A fitted model's guesses for possibly hypothetical materials:

* La-Pd-Au-Ag compound La₂PdAuAg₄ (space group Amm2, #38): ML-r²SCAN visible light transmittance of a 10 nm film 31.4 %
* copper magnesium indium telluride CuMgInTe₃ (space group P312, #149): ML-r²SCAN highest piezoelectric harvester figure of merit 0.12 GPa